Approximate values from a learned model (not first-principles results)

[ML-r2SCAN+rVV10] Ac3Bi8Ge2Hg (space group #129): abs. cross section per particle volume (small sphere in water, 400–700 nm) = 14.5 μm²/μm³
[ML-DFT (r2SCAN)] La2NRu2Sn2 (space group #12): abs. cross section per particle volume (small sphere in water, 400–700 nm) = 15.6 μm²/μm³
[ML-DFT (r2SCAN)] Ag5TiIr6 (space group Immm): abs. cross section per particle volume (small sphere in water, 400–700 nm) = 12.6 μm²/μm³
[ML-DFT (r2SCAN)] AcLaPmSi4 (space group #71): abs. cross section per particle volume (small sphere in water, 400–700 nm) = 15.4 μm²/μm³
[ML-DFT (r2SCAN)] B2NTh (space group #10): abs. cross section per particle volume (small sphere in water, 400–700 nm) = 17.7 μm²/μm³
[ML-DFT (r2SCAN)] Co4Ga6IrMo2Rh (space group #156): abs. cross section per particle volume (small sphere in water, 400–700 nm) = 12.9 μm²/μm³
[ML-DFT (r2SCAN)] Rh13Ru3Sc3Zn (space group #5): abs. cross section per particle volume (small sphere in water, 400–700 nm) = 9.3 μm²/μm³
[ML-DFT (r2SCAN)] Be3SiTi2 (space group #166): abs. cross section per particle volume (small sphere in water, 400–700 nm) = 15.4 μm²/μm³